In what follows, the ML-estimated band gap of AsHgKS3 is taken as 1.54 eV.
monoclinic Ba2Li3O6P (space group C2/m, monoclinic) has an ML-estimated bandgap that is 4.88 electronvolts.
Example 2.3. Li0.26Zn0.8Ge1.2Ga0.74N3 (P63mc) has an ML-estimated fundamental band gap of 2.93 eV.
For Al0.85In0.15N, the room-temperature ML-estimated band gap is 4.60 eV.